Estimated by a model fitted to DFT

{"formula": "zircon-type ZrSiO₄", "case": "complex of a carbon dopant on a silicon site and a zirconium self-interstitial", "xc": "ML-estimated HSE06", "remark": "shallow levels aren't counted", "(4+/2+) thermodynamic transition level above the valence band edge [eV]": 3.15}
{"formula": "monoclinic ZrO2", "sg": "P21/c", "case": "Sc on Zr's site next to interstitial Fe", "xc": "ML-estimated HSE06", "remark": "shallow levels aren't counted", "(0/-) thermodynamic transition level above the valence band edge [eV]": 3.98}
{"formula": "o-hafnia", "sg": "Pca2₁, #29", "case": "complex of a rhenium dopant on a hafnium site and a hafnium self-interstitial", "xc": "surrogate HSE06", "pair binding energy (Re_Hf³⁻ + Hfᵢ⁻ → (Re_Hf–Hfᵢ)⁴⁻, energy released on pairing) [eV]": 2.07}
{"formula": "α-quartz SiO2", "sg": "P3221", "case": "Mg on Si's site next to interstitial Cu", "xc": "estimated HSE06", "pair binding energy (E_F at midgap, energy released on pairing) [eV]": 2.9}
{"formula": "zinc-blende gallium antimonide", "case": "complex of a beryllium dopant on a gallium site and carbon at an interstitial site", "xc": "ML-estimated HSE06", "pair binding energy (neutral defects, energy released on pairing) [eV]": 0.5}
{"formula": "theta-aluminum oxide", "case": "complex of a gallium dopant on an aluminum site and vanadium at an interstitial site", "xc": "estimated HSE06", "pair binding energy (Ga_Al⁰ + vanadiumᵢ⁻ → (Ga_Al–vanadiumᵢ)⁻, energy released on pairing) [eV]": 0.65}
{"formula": "cubic boron arsenide", "case": "complex of a fluorine dopant on an arsenic site and a silicon dopant on a boron site", "xc": "estimated HSE06", "remark": "shallow levels aren't counted", "(+/0) thermodynamic transition level above the valence band edge [eV]": 0.84}
{"formula": "zinc-blende gallium(III) phosphide", "case": "antimony diffusing interstitially, q = -1", "xc": "surrogate HSE06", "migration barrier [eV]": 0.91}